# Properties predicted by machine learning

With ML-r²SCAN, we obtain for Zr$_4$GaNaS$_8$ (F$\bar{4}$3m) an energy of zero-point lattice vibrations of 38.5 meV/atom. Calculations on Mn$_5$V$_4$Sb$_5$ (I$\bar{4}$) with ML-r²SCAN yield an energy of zero-point lattice vibrations of 31.8 meV/atom.